ML-r2SCAN+rVV10 gives monolayer α-In2Se3 (octahedral In down) on AuAl2(111) a unrelaxed work of separation of 1.4 J/m².
ML-r2SCAN+rVV10 gives the ZrTe<sub>2</sub>–1L-SnSe interface a unrelaxed work of separation of 0.3 J/m².
ML-r2SCAN+rVV10 gives monolayer PtSe2 on RuAl(110) a unrelaxed work of separation of 1.8 J/m².
ML-r2SCAN+rVV10 predicts that the ZrSiTe–1L-Sb<sub>2</sub>Te<sub>3</sub> interface has a unrelaxed work of separation of 0.3 J/m².